Approximate values: calculated results with some random noise added.

For reference, the approximate r²SCAN segregation energy (from the interior of In0.5Al0.5As) for Zn substituting for Al or In at the In0.5Al0.5As/InP(001) interface (at a coverage of 1.43 × 10¹⁴ atoms cm⁻²) is -0.1 eV.
Approximate r²SCAN puts the segregation energy (from the interior of In0.5Ga0.5As) for an interfacial Sn impurity occupying the Al, Ga or In site in the In0.5Al0.5As-on-In0.5Ga0.5As(001) heterostructure (at a coverage of 0.72 × 10¹⁴ atoms cm⁻²) at about 0.01 eV.
For arsenic substituted for phosphorus at the interface of In0.5Al0.5P grown on In0.5Ga0.5P(001) (at a coverage of 0.78 × 10¹⁴ atoms cm⁻²), the segregation energy (from the interior of In0.5Ga0.5P) expected from approximate r²SCAN is about 0.0 eV.
With approximate r²SCAN, the segregation energy (from the interior of GaAs) for In substituting for Al or Ga at the Al0.5Ga0.5As/GaAs(001) interface (at a coverage of 1.56 × 10¹⁴ atoms cm⁻²) is about -0.06 eV.
Going by approximate r²SCAN, the segregation energy (from the interior of In0.25Ga0.75N) for Zn substituting for Ga or In at the In0.25Ga0.75N/GaN(0001) interface (at a coverage of 2.85 × 10¹⁴ atoms cm⁻²) should be 0.05 eV.
For a system consisting of Sc in place of Al or Ga at the interface of Al0.5Ga0.5As on GaAs(001) (1.56×10¹⁴ per cm²), the approximate r²SCAN segregation energy (from the interior of GaAs) is about -0.2 eV.
The predicted segregation energy (from the interior of Si0.75Ge0.25) for substitutional Mg on Ge or Si sites at the Si/Si0.75Ge0.25(001) heterointerface (at a coverage of 1.66 × 10¹⁴ atoms cm⁻²) (remark: the alloy is an ordered stand-in), using approximate r²SCAN, is 0.04 eV.
